Surrogate-model predictions

crystal	symmetry	system	functional	result
HfO2	P21/c	Al migration by the interstitial mechanism, monoclinic, charge +1	estimated r2SCAN	migration barrier 2.67 eV
orthorhombic Si2N2O	-	interstitial C in charge state +2	estimated r2SCAN	migration barrier 1.42 eV
Al2O3	C2/m	F migration by the interstitial mechanism, θ-phase, charge +1	ML-predicted r2SCAN	migration enthalpy 1.31 eV
SiC	-	Mg(C) diffusing via V(C) in charge state -4, 3C	ML-predicted r2SCAN	hopping barrier for long-range diffusion 4.53 eV
TiO2	-	interstitial Ta atoms with charge +5, anatase	ML-predicted r2SCAN	migration barrier 2.34 eV
zinc-blende AlAs	-	interstitial Cu atom carrying total charge 0	ML-estimated HSE06	migration energy 0.43 eV
TiC	-	vacancy-mediated W_C (V_C partner), rock-salt	estimated r2SCAN	migration energy 4.59 eV
cuprite Cu2O	-	mobile interstitial S [+2]	surrogate HSE06	diffusion barrier 0.79 eV
wurtzite GaN	-	+4 state of diffusing Ru interstitials	estimated HSE06	kinetic barrier to long-range diffusion 2.45 eV
bixbyite Y2O3	-	Y-site W with an adjacent Y vacancy in charge state 0	ML-estimated HSE06	migration enthalpy 3.27 eV
silicon	-	Sr interstitial [+2]	surrogate r2SCAN	migration barrier 1.51 eV
InGaAs2	P-4m2	Ru atom at an interstitial site in charge state +4, ordered zinc-blende	ML-estimated r2SCAN	migration barrier 1.37 eV
Ge	Fd-3m	Ta migration by the interstitial mechanism, diamond-cubic, charge +1	ML-predicted r2SCAN	migration enthalpy 1.72 eV
BeO	P63mc	interstitial Ru atom in the +3 charge state, wurtzite	surrogate HSE06	migration energy 2.43 eV
LiTaO3	R3c	Ga(i) with charge +3, rhombohedral	ML-predicted HSE06	hopping barrier for long-range diffusion 1.82 eV
wurtzite AlN	-	0 state of the interstitial Ru atom	estimated HSE06	long-range migration barrier 1.57 eV